## BaCr₂O₆ (Cmcm)
ML-hybrid DFT (HSE06) results
estimated band gap: 3.26 eV

## ZnGaSbTe (R3m)
ML-hybrid DFT (HSE06) results
estimated band gap: 1.29 eV

## Ba4Lu3Al4GaO16 (C2)
ML-hybrid DFT (HSE06) results
estimated band gap: 5.54 eV

## Mg₈Ir₂Au (C2/m)
ML-hybrid DFT (HSE06) results
estimated band gap: 0.00 eV

## CaAl₂Se₄ (I4̄)
ML-hybrid DFT (HSE06) results
estimated band gap: 3.98 eV

## Ba₂Al(OH)₆F·2H₂O (P1)
ML-hybrid DFT (HSE06) results
estimated band gap: 6.48 eV

## Ra₅Pb₅I₃ (C2/m)
ML-hybrid DFT (HSE06) results
estimated band gap: 0.00 eV

## ScBaCoF₆ (P3̄1c)
ML-hybrid DFT (HSE06) results
estimated band gap: 4.64 eV